| compound | symmetry | system | functional | remark | result |
|---|---|---|---|---|---|
| Bi<sub>2</sub>IrO<sub>5</sub> | C2/m | neutral iridium-site vacancy (VIr), Ir-rich | ML-r2SCAN | - | E<sub>form</sub> 2.4 eV |
| Ni5PtTe12 | C2/m | - | ML-r2SCAN | - | K<sub>0</sub> 42 GPa |
| CoSi<sub>2</sub> (111) (Fm-3m)/Ge<sub>2</sub>Sb<sub>2</sub>Te<sub>5</sub> (0001) (P-3m1) Schottky contact | - | - | ML-r²SCAN+rVV10 with HSE06 band edges | this method failed a lab check | Schottky barrier to the conduction band 0.1 eV |
| Ca2MgCrO6 | I4/m | Al on Mg's site, in the growth that favours it most | ML-r²SCAN with HSE06 band edges | further charges may be stable | E<sub>form</sub> (E<sub>F</sub> at midgap) -1.1 eV |
| Ba4Ni3Bi4Pt | Pm | - | ML-r²SCAN, quasi-harmonic to first order | - | direction-averaged linear expansion coefficient α<sub>L</sub>(300 K) computed with the r2SCAN functional 16 ppm/K |
| WNi<sub>2</sub>O<sub>6</sub> | P-3, trigonal | - | ML-r²SCAN+U | - | average linear thermal expansion coefficient at 300 K 8 ppm/K |
| MoCaSr<sub>2</sub>O<sub>6</sub> | P2<sub>1</sub>/c, monoclinic | strontium-site lithium | ML-DD-RSH-CAM | further charges may be stable | ε(-/0) − E<sub>v</sub> 2.3 eV |
| AlY<sub>3</sub>Si<sub>5</sub> | I4<sub>1</sub>md, tetragonal | - | ML-r2SCAN | - | bulk resistivity at room temperature 39 μΩ·cm |